Task: estimate the ML-r2SCAN + spin-orbit coupling result for Cs2NaGdH2F4 in P-3m1.
Answer: spin splitting ΔE_VB 0.0 meV

Task: estimate the ML-r2SCAN result for Sr2RhRuBe6 in Cm.
Answer: ε″ (interband, 0.5 eV) 44

Q: What does ML-r2SCAN give for YAl3Ge3Pd3Rh in P212121?
A: The DOS at the Fermi level is 0.28 per eV per atom.

Q: What does ML-r2SCAN give for La2V2Zn4SiNi9 in Cmmm?
A: The ε″ (interband, 2 eV) is 25.

Q: What does ML-r2SCAN give for PdSc6Se5 in C2/m?
A: The ε″ (interband, 0.5 eV) is 46.

Q: What does ML-r2SCAN give for ZnAlSn4Se8 in F-43m?
A: The absorption cross section per particle volume (C_abs/V) for a small sphere immersed in water, 400 to 700 nm is 6.6 μm²/μm³.

Q: What does ML-r2SCAN give for Pt5MnAs in P4/mmm?
A: The Poisson's ratio ν is 0.34.

Q: What does ML-r2SCAN give for RuTe4P4 in P1?
A: The hole Fröhlich coupling constant is 0.25.